Estimates, from a fitted model

# ML-estimated thermal conductivity [W m⁻¹ K⁻¹]; ML-estimated bulk modulus [GPa]; ML-estimated fusion temperature [K]; ML-estimated volume per atom [Å³]
NbCo3Te7: 2.3, 62, 1272, 22.5
cubic Al0.94AsIn0.06 (F-43m): 25, 73, 1752, 23.0
ScAgS1.2O0.8: 1.4, 90, 1500, 16.23
La3ErCa4O10: 1.4, 110, 2178, 15.32
ScBr3: 1.7, 15, 1009, 30.5
MgGeN2Y0.0002Yb0.0198O0.03: 20, 160, 1930, 11.82
Sc2Li2In2Se7: 1.2, 40, 1183, 23.6
BaBr0.4Cl0.6F: 1.5, 45, 1253, 23.8